{"formula": "Ge₃P₄", "sg": "#215", "case": "As atom occupying a Ge lattice site, at the defect's most favorable μ limit", "xc": "ML-r2SCAN with HSE06 band edges", "remark": "further charges may be stable", "energy of defect formation with the Fermi level at the gap centre [eV]": 0.81}